Estimates, from a fitted model

compound | ML-estimated linear expansion coefficient [10⁻⁶/K]
Pd₀.₉₁Co₀.₀₉ is 13
MgRb₂Br₂Cl₂ is 31
Zr₂Nd₆Nb₂SrO₁₉ is 9
Ta₀.₉₂Ti₀.₀₈B₁.₉₂ is 6.5
Sr₀.₉₃Ca₀.₀₇CO₃ is 23
RuO₄ is 40
In₃YCa₂O₈ is 11
Ca₄.₈₆Nd₀.₁₄P₃O₁₂F is 13
Bi₀.₉₆Si₀.₀₄ is 18
CaTi₀.₆Hf₀.₄O₃ is 11
Bi₂Ni₂O₇ is 8
hexagonal GdCu₀.₄₈In₁.₅₂ (#194) is 15
orthorhombic AlFeO₅Ti (#63) is 9
Cs₃SI is 38
BeV₀.₁₂P₁.₈₈O₆ is 9
Zr₂CO is 8
Na3Hg2I4Br3 is 34
P₀.₉₅Ta₀.₀₅PdS is 11
InAl₂C is 12
Hf₀.₉₆Tb₀.₀₄Nb₀.₉₆₇ is 7.1
Tl3FeCl4O20 is 24
rhombohedral CoFeCa₃O₆ (#167) is 12
ScSm₃O₆ is 9
CoBe₁₃ is 11
Ta0.8Mo0.2 is 6.8
Zn₂EuN₂ is 11
Ga0.99Bi0.01 (I4/mmm) is 20
NiYb₂SrO₅ is 11
AlNaGe₂O₆ is 7.8
B2Pb6S0.8Se0.2O12 is 19
ZnFe is 16
InFeS is 16